These calculated values have been blurred a little, so none is exact.

For a body-centered tetragonal In(110)/γ-Li3PO4(100) stack (remark: this method failed a lab check: a barrier's change between two metals on one substrate), we find the approximate r²SCAN+rVV10 with HSE06 band edges electron barrier to be about 4.04 eV.
The approximate r²SCAN with HSE06 band edges functional places the electron barrier for ZrIr3/GaAs(001) (remark: this method failed its lab check) at about 0.7 eV.
In this work, the electron barrier for Ti2AlN on InGaP2(001) (remark: this method failed a lab check: a barrier's change between two contacts on one III–V crystal; this method failed a lab check: a barrier's change between two nitrides or other such compounds on Si or Ge) at the approximate r²SCAN with HSE06 band edges level is 0.60 eV.
Evaluating the electron barrier for P63/mmc Pm(0001) on F-43m AlP(110) (remark: this method failed a lab check: a barrier's change between two metals on one substrate; 4f levels left out) with approximate r²SCAN+rVV10 with HSE06 band edges gives 0.57 eV.
Q: What is the approximate r²SCAN+rVV10 with HSE06 band edges electron barrier for the WSi2(110)–1L-PtSe2 interface (remark: this method failed a lab check: a barrier's change between two contacts, against spectra)? A: about 0.63 eV.
The approximate r²SCAN with HSE06 band edges prediction for the electron barrier of Nb3Rh/Si(001) (remark: this method failed its lab check) is 0.23 eV.
With approximate r²SCAN with HSE06 band edges, the electron barrier for Mo3Si on InAlP2(110) (remark: this method failed a lab check: a barrier's change between two contacts on one III–V crystal; this method failed a lab check: a barrier's change between two nitrides or other such compounds on Si or Ge) is about 0.71 eV.
The approximate r²SCAN with HSE06 band edges number for the electron barrier of CrB2/AlN(000-1) (remark: this method failed its lab check) is 2.4 eV.
The table lists the approximate r²SCAN with HSE06 band edges electron barrier for ScRu/4H-SiC(0001) (remark: this method failed its lab check) as 1.15 eV.
The short answer is that the approximate r²SCAN with HSE06 band edges electron barrier for CuTe/3C-SiC(001) (remark: this method failed its lab check) is 0.0 eV.
For the electron barrier for Cd(0001) bonded to SrO(001), the approximate r²SCAN+rVV10 with HSE06 band edges value is 2.0 eV.
Turning to NiAl(110) bonded to polar orthorhombic hafnia-structured HfO2(210), the approximate r²SCAN+rVV10 with HSE06 band edges electron barrier amounts to 2.41 eV.
Method: approximate r²SCAN with HSE06 band edges; property: electron barrier; structure: CaAu5/Si(001) (remark: this method failed its lab check); value: about 0.5 eV.
Next is a hexagonal Ti(10-10)/rhombohedral ScBO3(10-14) stack (remark: this method failed a lab check: a barrier's change between two metals on one substrate), where approximate r²SCAN+rVV10 with HSE06 band edges puts the electron barrier at about 1.44 eV.
With the approximate r²SCAN with HSE06 band edges functional, the electron barrier for C49-TiSi2 on AlGaSb2(001) (remark: this method failed a lab check: a barrier's change between two contacts on one III–V crystal; this method failed a lab check: a barrier's change between two nitrides or other such compounds on Si or Ge) works out to 0.45 eV.
